{"formula": "Ca3 In8 Li3", "sg": "Immm", "case": "(130)-oriented surface", "xc": "ML-r2SCAN+rVV10", "surface energy [J/m2]": 0.84}